Estimates for ideal, clean interfaces

cubic NbO (110)/tetragonal AgLaOS (001); ML-r²SCAN+rVV10 (remark: this method failed a lab check: work of separation); interfacial work of separation 2.01 J/m2